| Crystal | Symmetry | System | Functional | Remark | Result |
|---|---|---|---|---|---|
| Ge₂MoO₆ | #156 | - | ML-r²SCAN+U | - | electron effective mass 4 m_e |
| film of P6₃mc lead iodide (0001) [4H polytype] on P4₂/nmc hafnium oxide (101) | - | - | ML-r²SCAN+rVV10 | this method failed a lab check | work of separation 0.3 J/m² |
| film of potassium(110) on zinc tungstate (010) | - | - | ML-r²SCAN+rVV10 | this method failed a lab check | work of separation 0.8 J/m² |
| largely disordered Zr3Ti on amorphous Al2O3 with 4.5 O/nm² between them | - | - | ML-r2SCAN | a learned potential made the glass; this method failed a lab check | effective work function 3.6 eV |
| LiCaP | P63mc | Si on P's site | ML-DD-RSH-CAM | further charges may be stable | transition level above valence band (0/-1) 0.7 eV |
| Ba8Li21Cu8Ag3Te24 | Pmm2 | - | ML-r²SCAN+rVV10 | - | hole mass 0.6 m_e |
| film of cerium(001) on strontium fluoride (111) | - | - | ML-r²SCAN+rVV10 with HSE06 band edges | - | electron barrier 1.8 eV |
| CaSc5Cu3 | P63/mcm | - | ML-r2SCAN | - | formation energy -0.1 eV/atom |